According to ML-r²SCAN, scandium zinc germanide (ScZnGe) [I4/mmm] has a product of resistivity and mean free path of 20.0 ×10⁻¹⁶ Ω m². According to ML-r²SCAN, Tc9GeMo3Pd2Pt6 [P63/mmc] has a product of resistivity and mean free path of 14.6 ×10⁻¹⁶ Ω m². At the ML-r²SCAN level, sodium barium manganese arsenide (NaBaMn$_4$As$_4$) [P$\bar{4}$m2] shows a product of resistivity and mean free path of 108 ×10⁻¹⁶ Ω m². According to ML-r²SCAN, the La-Mg-In-Rh compound La$_3$Mg$_3$InRh$_2$ [I$\bar{4}$2m] has a product of resistivity and mean free path of 23.2 ×10⁻¹⁶ Ω m². At the ML-r²SCAN level, La2Nb2N5 [C2/m] shows a product of resistivity and mean free path of 41.5 ×10⁻¹⁶ Ω m². According to ML-r²SCAN, Ir2HfMn [I4/mmm] has a product of resistivity and mean free path of 21.3 ×10⁻¹⁶ Ω m². According to ML-r²SCAN, the Ga-Tc-Rh-Sn compound GaTcRhSn [F$\bar{4}$3m] has a product of resistivity and mean free path of 12.3 ×10⁻¹⁶ Ω m². At the ML-r²SCAN level, ScNiIrCu [Pmmm] shows a product of resistivity and mean free path of 11.8 ×10⁻¹⁶ Ω m². According to ML-r²SCAN, lithium silicide (LiSi) [Fd$\bar{3}$m] has a product of resistivity and mean free path of 35.4 ×10⁻¹⁶ Ω m². At the ML-r²SCAN level, Si$_3$Tl [Pm$\bar{3}$m] shows a product of resistivity and mean free path of 12.3 ×10⁻¹⁶ Ω m². According to ML-r²SCAN, the La-Hf-Sn compound LaHf$_2$Sn [Cmcm] has a product of resistivity and mean free path of 37.9 ×10⁻¹⁶ Ω m². At the ML-r²SCAN level, ScZrNi2 [P41] shows a product of resistivity and mean free path of 16.5 ×10⁻¹⁶ Ω m².